However they are worded, all statements below give machine-learned estimates of the named method's results, not calculations or measurements. Some random noise has been added.

Turning to interstitial Zr paired with the F_Si substitutional defect at nearest-neighbour distance in Si (remark: all defects neutral), the estimated HSE06 pair binding energy amounts to 2.9 eV.
The short answer is that the estimated HSE06 total association energy (energy released when the vacancy and all dopants come together, all species neutral) for a vacancy with two S and one N on neighbouring lattice sites in silicon is 7.7 eV.
When Cr(110) on Sn-ended Zr2SnC(0001) (211 MAX structure) with F at 0.44 monolayer coverage between them (remark: not checked against measurements) is treated with estimated r2SCAN, the impurity-modified work of separation is 0.5 J/m2.
The separation energy per unit area (after relaxation, impurity kept on the side that minimizes the energy) that estimated r2SCAN assigns to the Ru(0001)/O-ended delafossite-type PdCoO2(0001) junction incorporating N impurities at 2.1e14 cm⁻² (remark: not checked against measurements) is about 2.3 J/m².
The pairwise binding energy for bulk hexagonal BN with one Na atom in place of a host B atom sitting right next to Fe at an interstitial site (remark: all defects neutral), according to estimated HSE06, is about 6.84 eV.
